# Machine-learning estimates for possibly hypothetical materials

La2MgO4 (lanthanum magnesium oxide) (#138) was studied in ML-r2SCAN, where its electronic permittivity by r2SCAN equals 4.27.
La2Hf2O5Te2 (#139) was studied in ML-r2SCAN+rVV10, where its shear modulus equals 41.7 GPa.
The dilute limit of Al doping in Ti (titanium) (#191) was studied in ML-r2SCAN, where its heat of solution from its element equals -0.91 eV.
C vacancy in C15H16N4O (P-1) was studied in ML-r2SCAN+rVV10 with HSE06 band edges (remark: further charges may be stable), where its transition level above valence band (+1/0) equals 0.15 eV.